Estimated by a model fitted to DFT

- Nb$_{2}$B$_{3}$ (010) (Cmcm) on Co$_{2}$Si (101) (Pnma): surrogate r2SCAN+rVV10 work of separation 4.93 J/m²
- R-3m MgCN2(01-12) on R-3m RbTmS2(10-11): surrogate r2SCAN+rVV10 work of separation 0.34 J/m²
- ZrGe (001) (Pnma) on PdHg (110) (P4/mmm): surrogate r2SCAN+rVV10 work of separation 1.97 J/m²
- MgH$_{2}$ (100) (P4$_{2}$/mnm) on LiBr (100) (Fm$\bar{3}$m): surrogate r2SCAN+rVV10 work of separation 0.19 J/m²
- TiN (100) (Fm$\bar{3}$m) on NiAs (10$\bar{1}$0) (P6$_{3}$/mmc): surrogate r2SCAN+rVV10 work of separation 1.29 J/m²
- Fm-3m CaS(100) on I4mm Pb2ZrTiO6(100) [perovskite (110)]: surrogate r2SCAN+rVV10 work of separation 0.94 J/m²
- R-3m GeSb2Te4(0001) on P21/m HfS3(001): surrogate r2SCAN+rVV10 work of separation 0.29 J/m²
- V$_{2}$AlC (0001) (P6$_{3}$/mmc) on Au (111) (Fm$\bar{3}$m): surrogate r2SCAN+rVV10 work of separation 4.41 J/m²
- P42/mnm MoO2(101) on P63/mmc Mg(10-11): surrogate r2SCAN+rVV10 work of separation 2.06 J/m²
- TbAsO$_{4}$ (100) (I4$_{1}$/amd) on KNdS$_{2}$ (0001) (R$\bar{3}$m): surrogate r2SCAN+rVV10 work of separation 0.37 J/m²
- YRh$_{2}$ (100) (Fd$\bar{3}$m) on MoC (10$\bar{1}$1) (P$\bar{6}$m2): surrogate r2SCAN+rVV10 work of separation 3.58 J/m²
- TiRe (110) (Pm$\bar{3}$m) on CuGaS$_{2}$ (110) (I$\bar{4}$2d): surrogate r2SCAN+rVV10 (remark: this method failed a lab check: work of separation) work of separation 2.76 J/m²